Values estimated by a neural network (not simulated directly)

ML-DFT-HSE06 gives rhombohedral Al₅Ga₃Zn₄Te₁₆ (space group R32, no. 155) a predicted bandgap of 1.87 eV. an ML model of a dielectric-dependent hybrid+SOC predicts that BaSnO3/KNbO3 on SrTiO3(001) (remark: this method failed a lab check) has a conduction-band edge of KNbO₃ above that of BaSnO₃ of -0.40 eV. ML-r2SCAN with HSE06's shift predicts that Se₄₄Ti₃₀Sb₂₆ glass (remark: a learned potential made the glass; this method failed a lab check) has a predicted optical band gap Eg from the Tauc plot of 1.42 eV. ML-DFT-r2SCAN predicts that monoclinic PdCaSrO₃ (space group C2/m, no. 12) (remark: without LO-TO splitting) has a maximum zone-center phonon frequency (no LO-TO splitting) of 633 cm^-1.